ML-r²SCAN gives the S_Se–Se_S double antisite in Zn₂SeS in R3m, #160 (charge: 0) a formation energy of a close antisite pair of -0.10 eV.

ML-r²SCAN gives the Mo_C–C_Mo double antisite in Mo₂C in F4̄3m, #216 (charge: 0) a formation energy of a close antisite pair of 7.26 eV.

ML-r²SCAN predicts that the Be_Mn–Mn_Be double antisite in MnBe₁₂ in I4/mmm, #139 (charge: 0) has a formation energy of a close antisite pair of 1.65 eV.

ML-r²SCAN predicts that the Ga_Sb–Sb_Ga double antisite in Nb₅GaSb₂ in I4/mcm, #140 (charge: 0) has a formation energy of a close antisite pair of 0.80 eV.

ML-r²SCAN predicts that the Al_Fe–Fe_Al double antisite in ScFe₅Al₇ in Imm2, #44 (charge: 0) has a formation energy of a close antisite pair of 0.63 eV.

ML-r²SCAN predicts that the Al_Co–Co_Al double antisite in G-phase Zr₆Co₇Al₁₆ (charge: 0) has a formation energy of a close antisite pair of 1.19 eV.

ML-r²SCAN predicts that the Mg_La–La_Mg double antisite in MgLa₂O₄ in Fd3̄m, #227 (charge: 0) has a formation energy of a close antisite pair of 1.29 eV.

ML-r²SCAN gives the Sn_Mg–Mg_Sn double antisite in MgSnN₂ in R3̄m, #166 (charge: 0) a formation energy of a close antisite pair of 1.13 eV.

ML-r²SCAN predicts that the Hf_Zr–Zr_Hf double antisite in HfZrNi₂ in P4mm, #99 (charge: 0) has a formation energy of a close antisite pair of -0.08 eV.

ML-r²SCAN gives the Ru_Ti–Ti_Ru double antisite in Sc₂TiRu₂ in Cmmm, #65 (charge: 0) a formation energy of a close antisite pair of 2.37 eV.

ML-r²SCAN+U predicts that the Si_K–K_Si double antisite in K₂MoSi₃O₉ in P1̄, #2 (charge: 0) has a formation energy of a close antisite pair of 5.64 eV.

ML-r²SCAN predicts that the C_Pu–Pu_C double antisite in PuCoC₂ in Amm2, #38 (charge: 0) has a formation energy of a close antisite pair of 7.67 eV.

ML-r²SCAN gives paired Si-on-V and V-on-Si antisites in V₃Si in Pm3̄n, #223 (charge: 0) a formation energy of a close antisite pair of 1.30 eV.

ML-r²SCAN predicts that the Mo_Zr–Zr_Mo double antisite in Zr₃Mo in Fm3̄m, #225 (charge: 0) has a formation energy of a close antisite pair of 0.13 eV.

ML-r²SCAN gives the Al_Ni–Ni_Al double antisite in Hf₃NiAl₂O in Fd3̄m, #227 (charge: 0) a formation energy of a close antisite pair of 1.40 eV.

ML-r²SCAN gives the Pb_As–As_Pb double antisite in Pb₂As₂O₇ in Pmn2₁, #31 (charge: 0) a formation energy of a close antisite pair of 2.83 eV.

ML-r²SCAN gives Zn and Ni on each other's sites in Ni2Zn13 in P-1 (charge: 0) a formation energy of a close antisite pair of 0.33 eV.

ML-r²SCAN predicts that the B_Ni–Ni_B double antisite in Ni₂₀SnB₁₄ in Fm3̄m, #225 (charge: 0) has a formation energy of a close antisite pair of 2.03 eV.

ML-r²SCAN predicts that Ga and Ru on each other's sites in Sc2RuGa in Fm-3m (charge: 0) has a formation energy of a close antisite pair of 0.22 eV.

ML-r²SCAN predicts that the Sm_Li–Li_Sm double antisite in LiSmF₄ in I4₁/a, #88 (charge: 0) has a formation energy of a close antisite pair of 2.76 eV.

ML-r²SCAN predicts that Na and Zn on each other's sites in NaZn2GaSe4 in I-42m (charge: 0) has a formation energy of a close antisite pair of 0.72 eV.

ML-r²SCAN gives the Os_Ti–Ti_Os double antisite in OsTi in Pnma, #62 (charge: 0) a formation energy of a close antisite pair of 2.32 eV.

ML-r²SCAN gives the Co_Mn–Mn_Co double antisite in Mn₂CoAl in F4̄3m, #216 (charge: 0) a formation energy of a close antisite pair of 0.10 eV.

ML-r²SCAN gives Ru and W on each other's sites in WRu in Pm-3m (charge: 0) a formation energy of a close antisite pair of -0.02 eV.